Predictions of a model fitted to DFT for materials that may not exist (not simulated directly).

Cs2La5Sc2S4N5 in P-3m1, trigonal
functional: ML-r2SCAN
electronic permittivity by r2SCAN: 6.32

Eu2Mg2TaVO10 in P-1, triclinic
functional: ML-HSE06
electronic permittivity: 3.85

SrNF in C2/m, monoclinic
functional: ML-r2SCAN and HSE06
electronic permittivity: 3.08

Ac2H4Te in R-3m, rhombohedral
functional: ML-HSE06
electronic permittivity: 6.03

PdTi3Sn12O32 in Fmmm
functional: ML-HSE06
electronic permittivity: 4.47

AcPSe3S in P-1, triclinic
functional: ML-HSE06
electronic permittivity: 5.50

Na2LiCuO2 in P42/mnm, tetragonal
functional: ML-r2SCAN
electronic permittivity by r2SCAN: 3.34

La2AgInSe5 in Pnma, orthorhombic
functional: ML-HSE06
electronic permittivity: 8.8

YBiO3 in Cc, monoclinic
functional: ML-r2SCAN
electronic permittivity: 4.51

Cs4Au6Se5 in P31m
functional: ML-HSE06
electronic permittivity: 4.41

Y2S3 in C2/m, monoclinic
functional: ML-r2SCAN
electronic permittivity: 5.69

SrCaFeO3Cl in P4/nmm, tetragonal
functional: ML-r2SCAN
electronic permittivity by r2SCAN: 4.24

TlAlGeSe4 in I-4
functional: ML-r2SCANh
electronic permittivity: 6.31

RbNa3WO5 in C2/m, monoclinic
functional: ML-r2SCAN
electronic permittivity by r2SCAN: 2.83

Cs2Rb4Si3P6 in Ibam, orthorhombic
functional: ML-r2SCAN
electronic permittivity by r2SCAN: 5.08

Ca2LaMg2InSe7 in F-43m, cubic
functional: ML-HSE06
electronic permittivity: 4.96

C7H9NO2S in P1, triclinic
functional: ML-HSE06
electronic permittivity: 2.67

SiAsS3 in C2/m, monoclinic
functional: ML-HSE06
electronic permittivity: 6.29

Zn2ZrO4 in C2/m, monoclinic
functional: ML-r2SCAN
electronic permittivity by r2SCAN: 3.98

In8W7Se15S7 in P3, trigonal
functional: ML-r2SCAN
electronic permittivity: 8.9

SrYAlTiO6 in P21
functional: ML-HSE06
electronic permittivity: 4.28

Th2V3AgSe3O9 in P21/m, monoclinic
functional: ML-r2SCAN
electronic permittivity: 6.74

SrLa2Sn5Au2Se10 in Pmn21, orthorhombic
functional: ML-r2SCAN and r2SCAN+rVV10
electronic permittivity: 13.8

InSmP2 in Pmc21
functional: ML-r2SCAN
electronic permittivity by r2SCAN: 11.3